{"compound": "amorphous 34.3Al2O3-39.4HfO2-11.7Nb2O5-14.6SiO2 (mol%)", "method": "ML-r2SCAN+rVV10", "remark": "a learned potential made the glass", "formation energy E_f [eV/atom]": -3.3}